ML-DFT (r2SCAN) gives amorphous Si50Sr37Pa13 oxynitride with 8% N (remark: a learned potential made the glass) an estimated band gap including tail states of 3.19 eV.
ML-hybrid DFT (HSE06) predicts that amorphous Ga$_5$Ge$_9$Se$_{86}$ (remark: a learned potential made the glass) has an estimated gap without tail states of 2.14 eV.
ML-hybrid DFT (HSE06) gives amorphous ScSiO$_x$N$_y$ (Sc:Si = 55:45, O:N = 87:13) (remark: a learned potential made the glass) an estimated band gap including tail states of 4.59 eV.
ML-hybrid DFT (HSE06) predicts that amorphous MgSiHfO$_x$N$_y$ (Mg:Si:Hf = 55:36:9, O:N = 75:25) (remark: a learned potential made the glass) has an estimated band gap including tail states of 4.16 eV.
ML-hybrid DFT (HSE06) gives amorphous SiMgTiO$_x$N$_y$ (Si:Mg:Ti = 74:17:9, O:N = 72:28) (remark: a learned potential made the glass) an estimated band gap including tail states of 3.35 eV.
ML-hybrid DFT (HSE06) predicts that amorphous As$_{11}$Sb$_7$Se$_{82}$ (remark: a learned potential made the glass) has an estimated gap without tail states of 1.93 eV.
ML-DFT (r2SCAN) predicts that amorphous Si83Al12Sc5 oxide (remark: a learned potential made the glass) has an estimated band gap including tail states of 4.74 eV.
ML-hybrid DFT (HSE06) predicts that amorphous Ge$_{52}$S$_{28}$Sb$_{11}$Si$_9$ (remark: a learned potential made the glass) has an estimated gap without tail states of 1.60 eV.
ML-hybrid DFT (HSE06) predicts that amorphous As$_{31}$Ge$_{30}$S$_{39}$ (remark: a learned potential made the glass) has an estimated gap without tail states of 2.02 eV.
ML-DFT (r2SCAN) predicts that amorphous Si93Sc7 oxide (remark: a learned potential made the glass) has an estimated band gap including tail states of 4.99 eV.
ML-r²SCAN+D3 predicts that amorphous As$_{21}$Te$_{79}$ (remark: a learned potential made the glass) has an estimated gap without tail states of 0.89 eV.
ML-hybrid DFT (HSE06) predicts that amorphous SiTiAlO$_x$N$_y$ (Si:Ti:Al = 86:8:6, O:N = 65:35) (remark: a learned potential made the glass) has an estimated band gap including tail states of 3.22 eV.
ML-DFT (r2SCAN) gives amorphous Al$_{0.42}$Si$_{0.41}$Sr$_{0.17}$O$_{1.62}$ (remark: a learned potential made the glass) an estimated band gap including tail states of 4.36 eV.
ML-DFT (r2SCAN) gives amorphous Si$_{0.53}$La$_{0.37}$Sr$_{0.1}$O$_{1.715}$ (remark: a learned potential made the glass) an estimated band gap including tail states of 4.53 eV.
ML-DFT (r2SCAN) predicts that amorphous Si55La45 oxynitride with 27% N (remark: a learned potential made the glass) has an estimated band gap including tail states of 3.33 eV.
ML-DFT (r2SCAN) predicts that amorphous Si86Al14 oxynitride with 22% N (remark: a learned potential made the glass) has an estimated band gap including tail states of 4.05 eV.
ML-hybrid DFT (HSE06) gives amorphous Ga$_{43}$S$_{25}$Se$_{32}$ (remark: a learned potential made the glass) an estimated gap without tail states of 2.80 eV.
ML-hybrid DFT (HSE06) gives amorphous S$_{11}$Sb$_{14}$Se$_{75}$ (remark: a learned potential made the glass) an estimated gap without tail states of 1.78 eV.
ML-hybrid DFT (HSE06) gives amorphous Si67Y24Ta9 oxide (remark: a learned potential made the glass) an estimated band gap including tail states of 5.49 eV.
ML-hybrid DFT (HSE06) predicts that amorphous Ta$_{0.36}$Sc$_{0.35}$Si$_{0.16}$Ti$_{0.13}$O$_{2.005}$ (remark: a learned potential made the glass) has an estimated band gap including tail states of 4.63 eV.
ML-DFT (r2SCAN) gives amorphous SiTaLaO$_x$N$_y$ (Si:Ta:La = 88:11:1, O:N = 88:12) (remark: a learned potential made the glass) an estimated band gap including tail states of 2.98 eV.
ML-hybrid DFT (HSE06) predicts that amorphous YSiO$_x$N$_y$ (Y:Si = 55:45, O:N = 72:28) (remark: a learned potential made the glass) has an estimated band gap including tail states of 4.33 eV.
ML-hybrid DFT (HSE06) gives amorphous As89La8Ta3 oxide (remark: a learned potential made the glass) an estimated band gap including tail states of 4.44 eV.
ML-hybrid DFT (HSE06) gives amorphous Ti47Si32Ta21 oxynitride with 33% N (remark: a learned potential made the glass) an estimated band gap including tail states of 3.01 eV.
ML-hybrid DFT (HSE06) predicts that amorphous Sb19As14Ge19Se48 (remark: a learned potential made the glass) has an estimated gap without tail states of 1.80 eV.
ML-hybrid DFT (HSE06) gives amorphous Ga$_{24}$Ge$_{14}$S$_{62}$ (remark: a learned potential made the glass) an estimated gap without tail states of 2.96 eV.
ML-hybrid DFT (HSE06) gives amorphous Si87La13 oxynitride with 38% N (remark: a learned potential made the glass) an estimated band gap including tail states of 4.42 eV.
ML-hybrid DFT (HSE06) gives amorphous As$_{29}$Ge$_{13}$Se$_{58}$ (remark: a learned potential made the glass) an estimated gap without tail states of 2.25 eV.
ML-hybrid DFT (HSE06) gives amorphous Al/Ta-doped SiO₂ (8 cation % Al and 3 cation % Ta) (remark: a learned potential made the glass) an estimated band gap including tail states of 5.92 eV.
ML-hybrid DFT (HSE06) predicts that amorphous Mg$_{0.54}$Ge$_{0.34}$Ta$_{0.12}$O$_{1.52}$ (remark: a learned potential made the glass) has an estimated band gap including tail states of 4.79 eV.
ML-hybrid DFT (HSE06) gives amorphous AlGeO$_x$N$_y$ (Al:Ge = 72:28, O:N = 73:27) (remark: a learned potential made the glass) an estimated band gap including tail states of 3.86 eV.
ML-DFT (r2SCAN) predicts that amorphous SiAlO$_x$N$_y$ (Si:Al = 90:10, O:N = 78:22) (remark: a learned potential made the glass) has an estimated band gap including tail states of 4.05 eV.